a-Sr₀.₇₁Si₀.₂₂Zr₀.₀₇Ox was studied in an ML model of a learned potential, where its mass density ρm equals 4.17 g/cm³.